Machine-learning estimates, not calculations

- ordered Hf$_{0.5}$Zr$_{0.5}$O$_2$ (Pc), complex formed by an O interstitial and Si on the Zr site, compositionally ordered alloy: ML-HSE association energy (energy released on pairing) for $\mathrm{Si_{Zr}}^{0}$ + $\mathrm{O_{i}}^{-2}$ ⇌ ($\mathrm{Si_{Zr}}$–$\mathrm{O_{i}}$)$^{-2}$ 0.88 eV
- diamond cubic Si, complex formed by an interstitial Mn atom and an As substitutional: estimated HSE association energy (energy released on pairing) for $\mathrm{As_{Si}}^{+1}$ + $\mathrm{Mn_{i}}^{0}$ + e⁻ ⇌ ($\mathrm{As_{Si}}$–$\mathrm{Mn_{i}}$)$^{0}$ 0.36 eV